Estimated by a model fitted to DFT

Within surrogate HSE06, an extra C atom between lattice sites paired with a vacant N site at nearest-neighbour distance in wurtzite AlN [P63mc] is found to have a E_B (neutral) of 3.65 eV.
Within ML-predicted HSE06, a single Ga interstitial as a nearest neighbour of the Hf-on-Ga substitution in wurtzite GaN [P63mc] is found to have a charge-conserving binding energy for Hf_Ga(+1) + Ga_i(+3) → Hf_Ga–Ga_i(+4) of -1.05 eV.
Within ML-HSE06, F on the O sublattice directly beside B substituting for Al in θ-Al2O3 is found to have a binding energy (positive if they attract) (B_Al(0) + F_O(-1) → B_Al–F_O(-1)) of 0.94 eV.
P on the Hf site paired with W substituting for Hf in polar orthorhombic HfO2 was studied in surrogate HSE06, where its binding energy (positive if they attract) (P_Hf(-1) + W_Hf(-2) → P_Hf–W_Hf(-3)) equals 0.43 eV.